Surrogate-model predictions for materials that may not exist (not first-principles results):

We ran ML-r²SCAN on a-K–As–Se (7 at.% K, 13 at.% As and 80 at.% Se) (remark: a learned potential made the glass) and found that its static dielectric constant is 10.
When amorphous Si40Zr32Li28 oxide is calculated with ML-r²SCAN (remark: a learned potential made the glass), the static dielectric constant is 10.
We ran ML-r²SCAN on Cr6C2Ir5 (001) in C2/m, #12 and found that its work function is 4.9 eV.
When the (001) face of Fe4Sn3 intermetallic in I4/mmm, #139 is calculated with ML-RPBE, the adsorption energy of H by RPBE is -0.3 eV.
When a Eu/InAlAs2(110) Schottky contact is calculated with ML-r²SCAN, the interface energy is -2.9 J/m².
When the Au(110) [Fm-3m]/Ti8C5(01-12) [R-3m] interface is calculated with ML-r2SCAN+rVV10 (remark: this method failed a lab check), the work of separation is 3.1 J/m².
When Cu11Pd2Pt5Au2 intermetallic in P4/mmm, #123 is calculated with ML-r²SCAN, the bulk modulus is 191 GPa.
When the (100) surface of Y3W2SbO12 in Pc is calculated with ML-r²SCAN, the adsorption energy of O by r2SCAN is 1.6 eV.
When a dilute Ru solute in Ni in Fm-3m is calculated with ML-r²SCAN, the heat of solution from its element is 0.5 eV.
We ran ML-r2SCAN+U on nickel indium fluoride (NiInF6) in P-1, #2 and found that its energy of formation is -2.3 eV/atom.
When the interface of MgS1−xTex (x = 0.6875) with HgxZn1−xTe (x = 0.625), coherently strained to (001)-oriented CdTe is calculated with ML-HSE06 with spin–orbit coupling (remark: this method failed a lab check), the hole barrier from the first layer into the second is -0.9 eV.
We ran ML-r²SCAN on Zr12Al2Sn3B2N6 in P-31m, #162 and found that its estimated band gap is 0.0 eV.
We ran an ML model of a dielectric-dependent hybrid with spin–orbit coupling on the interface of NaxAg1−xNbO3 (x = 0.5) with LaYO3, coherently strained to (001)-oriented LaYO3 (remark: this method failed a lab check) and found that its hole barrier from the first layer into the second is 0.8 eV.
We ran ML-r2SCAN with hybrid band edges on amorphous N0.6Zr0.4O1.7 on Si3Ge (remark: a learned potential made the glass; this method failed a lab check) and found that its electron barrier is 1.1 eV.
We ran ML-r²SCAN on La4PdPTe2 (10-1) in P2/m, #10 and found that its work function is 3.1 eV.
When a-Si-Al-Lu-O-N (cation ratio Si:Al:Lu = 79:11:10, N/(N+O) = 0.35) is calculated with ML-r²SCAN (remark: a learned potential made the glass), the static dielectric constant is 7.0.
When the ZnGa2O4(110) [Fd-3m]/BeS(110) [F-43m] interface is calculated with ML-r2SCAN+rVV10 (remark: this method failed a lab check), the work of separation is 1.3 J/m².
We ran ML-r²SCAN on the a-ZrO2–crystalline WYN2 interface, with 7 interfacial O atoms per nm² (remark: a learned potential made the glass; this method failed a lab check) and found that its effective work function is 3.8 eV.
We ran ML-r2SCAN+rVV10 on Cmcm ScSi(111) on Immm CsS(011) (remark: this method failed a lab check) and found that its work of separation is 0.5 J/m².
We ran ML-HSE06 with spin–orbit coupling on the interface of AlAs1−xPx (x = 0.3125) with In0.125Ga0.875As0.875P0.125, coherently strained to (001)-oriented InP (remark: this method failed a lab check) and found that its hole barrier from the first layer into the second is -0.6 eV.
We ran ML-r2SCAN+U+rVV10 on cadmium cobalt bromide (Cd2CoBr6) in P-31m, #162 and found that its hole mass is 2.5 m_e.
When potassium actinium tungsten oxide (KAcW2O8) in P1, #1 is calculated with ML-GW (G0W0 from r2SCAN), the estimated band gap is 6.2 eV.
We ran ML-r²SCAN on the (001) surface of La3Rh2B2C3 in I4/mmm and found that its surface energy is 1.0 J/m2.
We ran ML-HSE06 with spin–orbit coupling on Si/Ge0.9375Sn0.0625 on Si(001) (remark: this method failed a lab check) and found that its hole barrier from the first layer into the second is -1.2 eV.